Machine-learning estimates, not calculations

At the ML-estimated r²SCAN+rVV10 level, a cubic PbSe(111)/cubic PbS(111) junction shows a work of separation of 1.1 J/m². According to ML-estimated r²SCAN+rVV10, a hexagonal Ru(10-10)/MAX-phase Zr2InN(0001) junction has a work of separation of 5.3 J/m². At the ML-estimated r²SCAN+rVV10 level, a Cu3Au-type HfIr3(110)/orthorhombic Sb2S3(100) junction (remark: this method failed a lab check: work of separation) shows a work of separation of 2.6 J/m². According to ML-estimated r²SCAN+rVV10, a tetragonal ScVO4(100)/trigonal Nd2O2S(0001) junction has a work of separation of 1 J/m². At the ML-estimated r²SCAN+rVV10 level, an α-Al(100)/trigonal SrZn2P2(10-11) junction (remark: this method failed a lab check: work of separation) shows a work of separation of 0.8 J/m². At the ML-estimated r²SCAN+rVV10 level, a cubic NiMnSb(111)/tetragonal PtS(101) junction (remark: this method failed a lab check: work of separation) shows a work of separation of 2.6 J/m². At the ML-estimated r²SCAN+rVV10 level, a cubic SrHg(111)/cubic LaCd(111) junction shows a work of separation of 2 J/m². According to ML-estimated r²SCAN+rVV10, a hexagonal MgB2(10-11)/orthorhombic FeAl6(100) junction has a work of separation of 2.3 J/m². According to ML-estimated r²SCAN+rVV10, a CuAu-I-type MnPt(110)/tetragonal BaS3(100) junction (remark: this method failed a lab check: work of separation) has a work of separation of 2.1 J/m². According to ML-estimated r²SCAN+rVV10, a bcc Cs(100)/α-Th(100) junction has a work of separation of 0.4 J/m². According to ML-estimated r²SCAN+rVV10, a cubic Fe3O4(100)/orthorhombic In4Se3(010) junction (remark: this method failed a lab check: work of separation) has a work of separation of 0.6 J/m². According to ML-estimated r²SCAN+rVV10, a tetragonal NbTe4(111)/hexagonal Ti2AlC(0001) junction has a work of separation of 3.1 J/m². At the ML-estimated r²SCAN+rVV10 level, the V(110)–O-terminated PtCoO2(0001) interface (remark: this method has passed no lab check, and failed one on pairs that react) shows a work of separation of 6.2 J/m². According to ML-estimated r²SCAN+rVV10, a tetragonal Y2BiO2(101)/A15 Nb3Te(100) junction has a work of separation of 2 J/m². At the ML-estimated r²SCAN+rVV10 level, Fm-3m Au(100) on F-43m ScNiSb(100) (remark: this method failed a lab check: work of separation) shows a work of separation of 2.3 J/m². At the ML-estimated r²SCAN+rVV10 level, a hexagonal La(0001)/tetragonal MnGa(001) junction shows a work of separation of 2.6 J/m².